Estimates, from a fitted model

# ML-estimated ionization energy IE [eV]; ML-estimated formation enthalpy per atom [eV/atom]; ML-estimated isotropic shear modulus [GPa]; ML-estimated thermal conductivity k [W/(cm K)]
Mg1.3Sn0.7N2 | 5.17 -0.64 87 0.145
Zn0.99Sn1.01N2 | 5.96 -0.15 71 0.325
TlGdS2 | 4.99 -1.66 25.1 0.0116
SnH6CNF3 | 7.38 -0.97 8.3 0.0107
ZrO1.33Te0.67 | 5.53 -2.82 37.9 0.051
GaBiH9C3Cl3 | 6.90 -0.28 4.81 0.0122
BeGa2Se4 | 6.63 -0.81 31.7 0.0435
Cs3N | 2.52 -0.11 3.83 0.0077
SrZnTeF | 4.85 -2.19 22.1 0.0164
Sn2O3 | 5.63 -1.73 28.5 0.061
CuP12 | 5.69 -0.08 24.2 0.0464
SiS | 5.68 -0.59 20.8 0.103
GaSeCl7 | 8.10 -0.83 5.2 0.0098
ErRbSiS4 | 5.50 -1.66 16.1 0.0122
PMg2Cl | 5.87 -1.38 31.0 0.0368
Y2SiCl2 | 4.73 -1.85 20.8 0.0261
K2OsI6 | 5.91 -0.74 5.4 0.0058